Machine-learning estimates, not calculations

The O interstitial adjacent to substitutional Ca on the Zr site in monoclinic ZrO2 was studied in ML-estimated HSE06 (remark: shallow levels aren't counted), where its thermodynamic +1/0 level above the valence band equals 0.84 eV.

Substitutional Re on the C site paired with interstitial C at nearest-neighbour distance in diamond was studied in surrogate HSE06 (remark: shallow levels aren't counted), where its transition level above valence band (0/-1) equals 3.9 eV.

Re substituting for Si next to a S atom occupying a Si site in zinc-blende SiGe (an ordered alloy) was studied in surrogate HSE06 (remark: shallow levels aren't counted), where its thermodynamic +2/+1 level above the valence band equals 0.23 eV.

Within ML-HSE06, a complex of As at a site normally held by Ti and an extra Ti atom between lattice sites at nearest-neighbour separation in anatase TiO2 (remark: shallow levels aren't counted) is found to have a transition level above valence band (+5/+3) of 2.79 eV.

Be on Sc's site next to In on Sc's site in bixbyite Sc2O3 was studied in surrogate HSE06 (remark: shallow levels aren't counted), where its +1/0 thermodynamic level (from VBM) equals 0.91 eV.

Within ML-HSE06, the Be_Al-Ca_La pair in rhombohedral LaAlO3 (remark: shallow levels aren't counted) is found to have a +1/0 level, VBM-referenced of 0.44 eV.

Within ML-predicted HSE06, a Se_S substitution next to the W vacancy in bulk 2H-WS2 (remark: shallow levels aren't counted) is found to have a (0/-1) level measured from the valence band maximum of 0.26 eV.

Within surrogate HSE06, S at a site normally held by O and the Mo-on-Ga substitution side by side in β-Ga2O3 (remark: shallow levels aren't counted) is found to have a transition level above valence band (+5/+3) of 0.88 eV.

Within estimated HSE06, Mg on Y's site next to a vacancy of Y in C-type Y2O3 (remark: shallow levels aren't counted) is found to have a 0/-1 ionization level above the VBM of 1.61 eV.

Within surrogate HSE06, substitutional selenium on the oxygen sublattice next to a C_i interstitial in α-quartz SiO2 (remark: shallow levels aren't counted) is found to have a transition level for -1/-2 relative to the VBM of 5.93 eV.

The nearest-neighbour configuration of one Be atom in place of a host Zr atom and Fe occupying one Zr site in Hf0.5Zr0.5O2 in hafnia's polar orthorhombic form, with Hf and Zr in alternate (001) planes was studied in ML-estimated HSE06 (remark: shallow levels aren't counted), where its (+2/+1) level measured from the valence band maximum equals 0.63 eV.

Within ML-predicted HSE06, the Au_Si-F_i complex in 4H-SiC in P63mc (remark: shallow levels aren't counted) is found to have a ε(0/-1) − E_V of 1.38 eV.

Within surrogate HSE06, Ca on B's site next to Fe on B's site in h-BN in P63/mmc (remark: shallow levels aren't counted) is found to have a transition level above valence band (-1/-2) of 4.24 eV.

The Se_O-H_i complex in corundum (Al2O3) was studied in ML-HSE06 (remark: shallow levels aren't counted), where its position of the +1/-1 level above the VBM equals 5.65 eV.

Within ML-HSE06, a complex of Al substituting for Mg and As at an O site in periclase (MgO) (remark: shallow levels aren't counted) is found to have a position of the +6/+4 level above the VBM of 0.14 eV.

Within surrogate HSE06, a complex of Mo on the Ga sublattice and interstitial Cr at nearest-neighbour separation in wurtzite GaN (remark: shallow levels aren't counted) is found to have a (+3/+2) level measured from the valence band maximum of 0.89 eV.